Surrogate-model predictions

Formula  Space group  Case  Theory  Remark  Result
diamond cubic Si  Fd-3m  Ni at an interstitial site adjacent to Fe on the Si sublattice  estimated HSE06  shallow levels aren't counted  thermodynamic charge transition level (+1/0) from the valence band 0.32 eV
w-AlN  -  In atom occupying an Al site beside Hf substituting for Al  surrogate HSE06  shallow levels aren't counted  +1/0 charge-state transition energy above the VBM 4.78 eV
wurtzite ZnO  P63mc  one Cr atom in an interstitial position immediately neighbouring Y occupying one Zn site  estimated HSE06  shallow levels aren't counted  +2/+1 level, VBM-referenced 1.74 eV
rhombohedral LaAlO3  R-3c  1NN complex of Sr on the La sublattice with Mo substituting for Al  ML-HSE06  shallow levels aren't counted  -1/-2 ionization level above the VBM 5.15 eV
m-ZrO2  -  one S atom in place of a host O atom with Ti substituting for Zr as its nearest neighbour  surrogate HSE06  shallow levels aren't counted  +4/+2 level, VBM-referenced 1.63 eV
cubic AlAs  -  Hf_Al-H_i complex  estimated HSE06  shallow levels aren't counted  +2/0 charge-state transition energy above the VBM 0.48 eV
anatase TiO2  -  complex of Sr in place of one Ti atom and interstitial H  ML-predicted HSE06  shallow levels aren't counted  transition level above valence band (+2/+1) 0.78 eV
4H-SiC  P63mc  Cl_Si-H_i complex  ML-HSE06  shallow levels aren't counted  0/-1 ionization level above the VBM 2.59 eV